Estimated by a model fitted to DFT

sinoite (Si2N2O), Ni at a site normally held by Si paired with Na at a site normally held by Si at nearest-neighbour distance / ML-estimated HSE06 / neutral-state association energy 1.64 eV
rhombohedral YOF, interstitial Sn atom, q = +4 / estimated HSE06 / migration barrier 2.22 eV
wurtzite AlN [P63mc], Cl_N-Sc_Al complex / ML-predicted HSE06 / binding energy (positive if they attract) (Cl_N(+2) + Sc_Al(0) → Cl_N–Sc_Al(+2)) 0.23 eV
4H-SiC, chromium atom at an interstitial site beside an arsenic atom occupying a silicon site / estimated HSE06 (remark: shallow levels aren't counted) / CBM-referenced depth of ε(+1/0) 0.67 eV
B1 MgO, N_O-Sn_Mg pair / ML-estimated HSE06 (remark: shallow levels aren't counted) / thermodynamic charge transition level (+2/+1) from the valence band 0.72 eV
wurtzite ZnO, silver in place of one zinc atom next to a missing zinc atom / ML-estimated HSE06 / binding energy with the Fermi level at mid-gap 0.43 eV
hexagonal BN, first-neighbour pair formed by the Cu-on-B substitution and the V_B defect / estimated HSE06 (remark: shallow levels aren't counted) / thermodynamic charge transition level (0/-1) from the valence band 1.85 eV
bixbyite Y2O3, nearest-neighbor pair of an extra, interstitial Ni atom and P substituting for O / ML-predicted HSE06 / binding energy, neutral complex from neutral partners 1.54 eV
Ni, Sc(Ni) diffusing via V(Ni), fcc / surrogate r2SCAN / rate-limiting migration barrier 1.36 eV
diamond cubic Si [Fd-3m], interstitial Co next to interstitial Na / ML-predicted HSE06 / complex binding energy for total charge +2 -0.28 eV
LaAlO3 [R-3c], +3 state of Au(i), rhombohedral / ML-estimated r2SCAN / activation energy for migration 2.16 eV
cubic diamond (C), nearest-neighbour pair of S occupying one C site and an interstitial Cu atom / surrogate HSE06 (remark: shallow levels aren't counted) / (+3/+2) level measured from the valence band maximum 0.48 eV